{"formula": "In4GeSe4", "sg": "#14", "case": "neutral V_Se, Se-rich", "xc": "ML-r2SCAN+rVV10", "energy of formation [eV]": 2.17}
{"formula": "Ac2Sr2O5", "sg": "#64", "case": "neutral V_O, O-rich", "xc": "ML-HSE", "energy of formation [eV]": 6.41}
{"formula": "La7GdO12", "sg": "#24", "case": "neutral V_O, O-rich", "xc": "ML-r²SCAN", "energy of formation [eV]": 6.60}
{"formula": "Sc4MgTe7", "sg": "P-3m1", "case": "neutral Te vacancy, Te-rich", "xc": "ML-r2SCAN+rVV10", "energy of formation [eV]": 3.04}